Estimated by a model fitted to DFT

[ML-predicted HSE06] wurtzite AlN, nearest-neighbor pair of a Zr_Al substitution and tantalum substituting for aluminum (remark: shallow levels aren't counted): transition level above valence band (+1/0) = 4.19 eV
[estimated HSE06] monoclinic Ga2O3, titanium substituting for gallium paired with substitutional titanium on the gallium sublattice (remark: shallow levels aren't counted): +1/0 thermodynamic level (from VBM) = 3.63 eV
[ML-HSE06] beta-SiC, complex of Ag in place of one C atom and S substituting for C (remark: shallow levels aren't counted): transition level for +3/+2 relative to the VBM = 0.14 eV
[ML-estimated HSE06] Hf0.5Zr0.5O2 in hafnia's polar orthorhombic form, with Hf and Zr in alternate (001) planes, substitutional P on the Hf sublattice paired with a missing Zr atom (remark: shallow levels aren't counted): transition level above valence band (0/-3) = 1.67 eV
[ML-predicted HSE06] zinc-blende InP [F-43m], complex of a single O interstitial and F substituting for P at nearest-neighbour separation (remark: shallow levels aren't counted): energy of the +2/0 transition above the valence band top = 0.87 eV
[ML-estimated HSE06] monoclinic ZrO2, substitutional Li on the Zr site adjacent to one Ca atom in place of a host Zr atom (remark: shallow levels aren't counted): ε(0/-1) above the valence band maximum = 1.05 eV
[ML-HSE06] 2H-WSe2 [P63/mmc], Ge_W-Se_W pair (remark: shallow levels aren't counted): thermodynamic 0/-1 level above the valence band = 0.33 eV
[ML-predicted HSE06] α-quartz SiO2, 1NN complex of substitutional Fe on the Si site with an extra Cr atom between lattice sites (remark: shallow levels aren't counted): transition level above valence band (+1/0) = 3.7 eV
[ML-estimated HSE06] rutile GeO2 [P42/mnm], nearest-neighbour configuration of substitutional Be on the Ge site and Cd at a site normally held by Ge (remark: shallow levels aren't counted): 0/-1 thermodynamic level (from VBM) = 0.92 eV
[ML-HSE06] silicon, nearest-neighbour pair of a single Se atom replacing Si and substitutional Mn on the Si site (remark: shallow levels aren't counted): position of the +2/+1 level above the VBM = 0.01 eV
[ML-estimated HSE06] zircon, ZrSiO4, Ni on Zr's site next to a vacancy of Zr (remark: shallow levels aren't counted): transition level above valence band (+1/0) = 0.77 eV
[estimated HSE06] tetragonal rutile SnO2, Mn_Sn-Zn_Sn complex (remark: shallow levels aren't counted): -1/-2 thermodynamic level (from VBM) = 2.09 eV
[ML-estimated HSE06] diamond, Lu_C-S_C pair (remark: shallow levels aren't counted): (0/-1) level measured from the valence band maximum = 4.41 eV
[surrogate HSE06] anatase TiO2, P_O-Co_i complex (remark: shallow levels aren't counted): transition level above valence band (+6/+4) = 2.42 eV
[estimated HSE06] BN [F-43m], barium in place of one boron atom paired with a S_N substitution (remark: shallow levels aren't counted): E(+2/+1) − E_VBM = 0.82 eV
[ML-HSE06] β-Si3N4, complex of a single S atom replacing N and As on the N sublattice at nearest-neighbour separation (remark: shallow levels aren't counted): (+2/+1) level measured from the valence band maximum = 0.7 eV
[ML-predicted HSE06] c-In2O3, Li_In substitution paired with a Sn_In substitution (remark: shallow levels aren't counted): ε(+1/0) above the valence band maximum = 0.71 eV
[ML-estimated HSE06] zinc-blende ZnS [F-43m], complex of H at an interstitial site and the Te-on-S substitution at nearest-neighbour separation (remark: shallow levels aren't counted): thermodynamic +1/-1 level above the valence band = 2.22 eV
[surrogate hybrid DFT (HSE06)] wurtzite GaN [P63mc], Al on Ga's site next to interstitial vanadium (V, which isn't a vacancy) (remark: shallow levels aren't counted): (0/+1) defect level above the top of the valence band = 2.91 eV
[ML-estimated HSE06] crystalline InGaZnO4, with Ga and Zn ordered in rows, Ba at a site normally held by Ga in the first coordination shell of Mn occupying one Ga site (remark: shallow levels aren't counted): ε(+2/+1) − E_V = 0.41 eV
[estimated HSE06] hafnon (HfSiO4), arsenic substituting for oxygen next to barium at a hafnium site (remark: shallow levels aren't counted): (-2/-3) level measured from the valence band maximum = 4.1 eV
[estimated HSE06] monoclinic HfO2 [P21/c], Lu_Hf-Co_i complex (remark: shallow levels aren't counted): transition level above valence band (-1/-2) = 5.31 eV
[ML-estimated HSE06] germanium, As occupying one Ge site and C at an interstitial site side by side (remark: shallow levels aren't counted): transition level for 0/-1 relative to the VBM = 0.61 eV
[surrogate HSE06] alpha-BeO, complex of Si replacing an O atom and a N_i interstitial (remark: shallow levels aren't counted): +5/+3 level relative to the VBM = 0.92 eV